To the reader: each result here is what a machine-learned model estimates the named functional would give, not a calculation or measurement. Some random noise has been added.

Based on ML-estimated HSE06, the pair binding energy (neutral charge states, negative if unbound) for Zr at a site normally held by Ga and the Mn-on-Ga substitution on neighbouring sites in InGaAs2 is estimated at 0.85 eV.
The segregation energy (negative when the best interface site is more stable than a site inside the semiconductor) obtained with ML-estimated r2SCAN for a single Pt interstitial at the boundary between Si(001) and a film of amorphous Y0.8Al0.2O1.5 (remark: an idealized interface; a learned potential made the glass) is -1.1 eV.
In this work, the interfacial dopant segregation energy for a substitutional Sb atom at the V3Si (A15)/Si(110) interface (remark: an idealized interface) at the ML-estimated r2SCAN level is -0.74 eV.
Result for one H atom in an interstitial position attached to a vacancy decorated with one Si on adjacent substitutional sites in germanium, ML-estimated HSE06 level, attachment energy (one extra neutral interstitial joining a neutral cluster, positive if bound): about 2.40 eV.
The binding energy that ML-estimated HSE06 assigns to a complex of a single Ti interstitial and the Mn interstitial at nearest-neighbour separation in rhombohedral LaAlO3 (remark: all defects neutral) is about 2.26 eV.
Turning to the first-neighbour pair formed by Pt substituting for Si and one Zn atom in an interstitial position in Si, the ML-estimated HSE06 association energy (energy released on pairing, with all species neutral) amounts to 1.8 eV.
The ML-estimated HSE06 number for the cumulative binding energy of a dopant-vacancy complex of composition Bi2SV in Si (remark: all defects neutral) is 6.86 eV.
For the neutral complex binding energy for a vacant N site immediately neighbouring the Ta-on-Ga substitution in GaN, the ML-estimated HSE06 value is 0.8 eV.
With exchange and correlation described by ML-estimated HSE06, the interstitial trapping energy for the Zn interstitial bound to the vacancy-centred S2V cluster in germanium (remark: all defects neutral) is about 3.0 eV.
When a cluster of one N and one Se substituted next to a vacancy in germanium is treated with ML-estimated HSE06, the total binding energy (energy released on assembling the neutral cluster from isolated neutral defects) is 3.65 eV.
The value we adopt for the ML-estimated HSE06 pairing energy (isolated neutral defects minus neutral pair, positive if bound) of Si (Fd-3m) containing O on a host lattice site and a single Ag interstitial as nearest neighbours is about 2.1 eV.
What does ML-estimated r2SCAN+rVV10 give for the interfacial work of separation of the TiN(001)/caesium chloride-type RuSi(110) interface with S at 0.46 monolayer coverage (remark: this method has passed no lab check, and failed one on pairs that react)? 1.2 J/m².
We report the ML-estimated HSE06 pair binding energy (energy of the isolated neutral defects minus that of the neutral pair) for Cl on the Te sublattice with the Mn_Cd substitutional defect as its nearest neighbour in zinc-blende CdTe as 0.2 eV.
For a system consisting of the complex formed when the S interstitial joins a dopant-vacancy complex of composition SeV in silicon, the ML-estimated HSE06 trap binding energy (last interstitial only, all species neutral, positive if trapped) is 4.8 eV.
As for a film of In(101) on rock salt-type TaN(110) with Si at 3.7 atoms per nm² at the interface (remark: this method has passed no lab check, and failed one on pairs that react), the relaxed work of separation (impurity left on the energetically preferred surface) with ML-estimated r2SCAN+rVV10 comes out at about 1.5 J/m².
If you need the work of separation after relaxation for Ta2C(01-11) (anti-CdI2 structure) coated with W(110), with 1.0e15 Cl atoms per square centimetre at the boundary (remark: this method has passed no lab check, and failed one on pairs that react), ML-estimated r2SCAN+rVV10 gives about 1.4 J/m².
Using ML-estimated r2SCAN, we find that the solute segregation energy (energy with the dopant at its preferred interface site less that with it in the semiconductor) for the Au interstitial at the interface of Ni2B (relaxed from COD 1511265) on Si(001) (remark: an idealized interface) is -1.9 eV.
Applied to the vacancy-centred InV cluster in Si (Fd-3m) after capturing an interstitial Li atom (remark: all defects neutral), ML-estimated HSE06 gives the stepwise interstitial binding energy as about 1.51 eV.
